Calculated results with some random noise added

{"compound": "wurtzite AlN", "space_group": "P63mc", "system": "O on N's site next to Si on Al's site", "method": "approximate HSE06", "remark": "at or just beyond a band edge in HSE06", "transition level above valence band (-1/-2) [eV]": 5.54}
{"compound": "monoclinic gallia", "system": "vacancy–F defect pair (VO–FO)", "method": "approximate HSE06", "binding energy (positive if they attract) (F_O(+1) + v_O(+2) → F_O–v_O(+3)) [eV]": -0.54}